Estimated by a model fitted to DFT

compound & functional & remark & interfacial work of separation [J/m²] \\
\hline
film of HfGe$_{2}$(010) on ScAl$_{3}$(100) & ML-estimated r2SCAN+rVV10 & - & 2.48 \\
film of NbAs$_{2}$(001) on GeS(100) & ML-estimated r2SCAN+rVV10 & this method failed a lab check: work of separation & 1.75 \\
film of Rb$_{2}$S(110) on Ca$_{2}$Nb$_{2}$O$_{7}$(110) & ML-estimated r2SCAN+rVV10 & - & 0.69 \\
film of CrB(010) on Rh(100) & ML-estimated r2SCAN+rVV10 & - & 5.47 \\
film of Rh(110) on Ti$_{2}$O$_{3}$(01-12) & ML-estimated r2SCAN+rVV10 & - & 3.16 \\
film of YNbO$_{4}$(22-1) on Sm$_{2}$O$_{2}$S(0001) & ML-estimated r2SCAN+rVV10 & - & 1.65 \\
P63/mmc V2GaC(0001) on Pnma Ca2Si(011) & ML-estimated r2SCAN+rVV10 & this method failed a lab check: work of separation & 2.36 \\
P4/mmm MnGa(001) on Im-3m Na(100) & ML-estimated r2SCAN+rVV10 & - & 1.29 \\
film of hexagonal CdS(10-10) on PbI$_{2}$(0001) [4H polytype] & ML-estimated r2SCAN+rVV10 & - & 0.21 \\
film of ScS(100) on CsPbCl$_{3}$(100) & ML-estimated r2SCAN+rVV10 & this method failed a lab check: work of separation & 0.57 \\
Fm-3m PbTe(110) on Pm-3m RbCaF3(110) & ML-estimated r2SCAN+rVV10 & - & 0.64 \\
Be(0001) in contact with tugarinovite-type MoO$_{2}$(−101) & ML-estimated r2SCAN+rVV10 & this method has passed no lab check, and failed one on pairs that react & 2.79 \\
film of LaPb$_{3}$(111) on BAs(111)A & ML-estimated r2SCAN+rVV10 & this method failed a lab check: work of separation & 1.78 \\
film of Nb$_{5}$Te$_{4}$(110) on Ni$_{3}$Si(100) & ML-estimated r2SCAN+rVV10 & - & 2.5 \\
film of Ca$_{3}$AsN(100) on BeTe(110) & ML-estimated r2SCAN+rVV10 & - & 0.35 \\
I4/mcm Ba3SiO5(112) on P2/c InTaO4(110) & ML-estimated r2SCAN+rVV10 & - & 1.16 \\